{"formula": "Rb12Ag5BiAuNi5Te22Se2", "sg": "C2", "xc": "ML-r2SCAN+rVV10", "shear modulus [GPa]": 9.5}
{"formula": "HoScCu", "sg": "Pnma, no. 62", "xc": "ML-r²SCAN", "shear modulus [GPa]": 27.6}
{"formula": "V4Mo3Co", "sg": "R-3m", "xc": "ML-r²SCAN", "shear modulus [GPa]": 93}
{"formula": "La5As2OTe", "sg": "P4/mmm, no. 123", "xc": "ML-r2SCAN+rVV10", "shear modulus [GPa]": 33.1}
{"formula": "Ba4PtAu2", "sg": "C2/m, no. 12", "xc": "ML-r²SCAN", "shear modulus [GPa]": 10.0}
{"formula": "TiNi4Se3S", "sg": "P2/m", "xc": "ML-r²SCAN", "shear modulus [GPa]": 31.3}
{"formula": "Mg3AuGa3Ge2", "sg": "P-62m, no. 189", "xc": "ML-r²SCAN", "shear modulus [GPa]": 28.2}
{"formula": "YbTa3P4", "sg": "I4_1md, no. 109", "xc": "ML-r²SCAN", "shear modulus [GPa]": 95}
{"formula": "La4Pd12Sn", "sg": "Im-3m, no. 229", "xc": "ML-r²SCAN", "shear modulus [GPa]": 26.5}
{"formula": "CuGa24Zn4V3O32", "sg": "Immm, no. 71", "xc": "ML-r2SCAN+U", "shear modulus [GPa]": 67}
{"formula": "elpasolite Cs2NaInF6", "xc": "ML-r²SCAN", "shear modulus [GPa]": 22.9}
{"formula": "Ti4Nb2Mo3N7", "sg": "Cmce, no. 64", "xc": "ML-r²SCAN", "shear modulus [GPa]": 167}